Rough figures, taken from calculations and perturbed at random

## zincite (ZnO), S replacing an O atom next to a Zn atom at an interstitial site
approximate HSE06 results
binding energy of the complex formed via S_O(0) + Zn_i(+2) → S_O–Zn_i(+2): 0.5 eV

## ZnS in F-43m, mobile interstitial Ta in the +2 charge state, zinc-blende, unpaired electrons: 3
approximate r2SCAN results
remark: If the spin changes on the way, to 1 unpaired electrons, the barrier in r2SCAN could be as low as 1.21 eV; If the spin changes on the way, to 1 unpaired electrons, the barrier in HSE06 could be as low as 1.48 eV
kinetic barrier to long-range diffusion (in all three dimensions): 1.38 eV

## diamond, Al_C-Al_C complex
approximate HSE06 results
defect-pair binding energy for Al_C(0) + Al_C(+1) → Al_C–Al_C(+1): 3.83 eV

## Ir in Fm-3m, Zn_Ir–V_Ir complex, fcc
approximate r2SCAN results
rate-limiting migration barrier (in all three dimensions): 2.88 eV

## beta-Ga2O3, one Ca atom in place of a host Ga atom in the first coordination shell of one Zn atom in place of a host Ga atom
approximate HSE06 results
remark: the host may rearrange around Ca_Ga–Zn_Ga(+1)
transition level above valence band (+1/0): 0.89 eV

## wurtzite AlN in P63mc, one Ga atom in place of a host Al atom immediately neighbouring Hf at a site normally held by Al
approximate HSE06 results
0/-1 thermodynamic level (from VBM): 4.88 eV

## monoclinic HfO2, Ti-on-Hf substitution and one F atom in place of a host O atom side by side
approximate HSE06 results
position of the 0/-1 level above the VBM: 5.05 eV

## 4H-SiC, P at a site normally held by C and Sc substituting for Si side by side
approximate HSE06 results
location of ε(+1/0) above the valence band edge: 0.28 eV

## bixbyite In2O3, C substituting for O directly beside the Hf-on-In substitution
approximate HSE06 results
remark: the host may rearrange around C_O–Hf_In(+5); C_O–Hf_In(+5) may not be converged; the host may rearrange around C_O(+4)
reaction energy gain for C_O(+4) + Hf_In(+1) → C_O–Hf_In(+5): -2.19 eV

## SrTiO3, +4 state of mobile interstitial Ge, tetragonal
approximate HSE06 results
long-range migration barrier (in all three dimensions): 1.26 eV

## Si-I, Te_Si-Te_Si pair
approximate HSE06 results
binding energy in the neutral charge state: 1.22 eV

## zinc-blende CdTe, single Te vacancy as a nearest neighbour of a single Te vacancy
approximate HSE06 results
binding energy of the pair in charge state 0: 0.27 eV

## wurtzite GaN, Al atom occupying a Ga site next to a V_N vacancy
approximate HSE06 results
complex binding energy for total charge +1: -0.36 eV

## α-quartz SiO2, complex of C at an O site and a Cu atom at an interstitial site
approximate HSE06 results
pair binding energy for a Fermi level at mid-gap: 2.11 eV

## zinc-blende GaAs in F-43m, Mg_Ga-V_Ga pair
approximate HSE06 results
remark: Mg_Ga–v_Ga(0) can rearrange into a lower defect; the host may rearrange around Mg_Ga–v_Ga(0); Mg_Ga–v_Ga can rearrange into a lower defect; v_Ga can rearrange into a lower defect
binding energy (attraction positive) for Mg_Ga(-1) + v_Ga(0) + h⁺ → Mg_Ga–v_Ga(0): 0.81 eV

## TiO2, vacancy-assisted Cl on O sites (with V_O) carrying total charge +3, anatase
approximate r2SCAN results
remark: The r2SCAN search in 96 sites also met a path whose top is at only about 1.5 eV
long-range migration barrier (in all three dimensions): 1.65 eV

## bulk 2H-WSe2, Re on W's site next to a vacancy of W
approximate HSE06 results
location of ε(0/-1) above the valence band edge: 0.74 eV

## Ge, Si_Ge–V_Ge pair in charge state -2, diamond-cubic, unpaired electrons: 2
approximate r2SCAN results
remark: The lowest form has the vacancy as far from the guest as the definition allows, so they may repel, and be kept together only by the definition; At the lowest form or the saddle a carrier is only weakly bound, and spreads over much of the supercell; If the spin changes on the way, to 0 unpaired electrons, the barrier in r2SCAN could be as low as 0.39 eV; If the spin changes on the way, to 0 unpaired electrons, the barrier in HSE06 could be as low as 0.41 eV
migration barrier (in all three dimensions): 0.51 eV

## Hf0.5Zr0.5O2 in hafnia's polar orthorhombic form, with Hf and Zr in alternate (001) planes, Sr on Hf's site next to Y on Hf's site
approximate HSE06 results
E_B (neutral): 0.33 eV

## ZrO2 in P21/c, O-site N with an adjacent O vacancy, q = +1, monoclinic
approximate r2SCAN results
long-range migration barrier (within the (1 0 0) plane): 2.57 eV

## ZnSe, F(i) carrying total charge -1, zinc-blende
approximate r2SCAN results
kinetic barrier to long-range diffusion (in all three dimensions): 1.32 eV

## θ-Al2O3 in C2/m, N on O's site next to N on O's site
approximate HSE06 results
binding energy associated with N_O(-1) + N_O(-1) → N_O–N_O(-2): -0.35 eV

## rhombohedral LaAlO3, 1NN complex of substitutional N on the O site with the V_La defect
approximate HSE06 results
CBM-referenced depth of ε(+2/+1): 3.64 eV

## β-Si3N4 in P63/m, vacancy on the Si site beside substitutional O on the N sublattice
approximate HSE06 results
remark: the host may rearrange around O_N–v_Si(0); O_N–v_Si can rearrange into a lower defect; v_Si can rearrange into a lower defect
binding energy (positive if they attract) (O_N(+1) + v_Si(-1) → O_N–v_Si(0)): 2.83 eV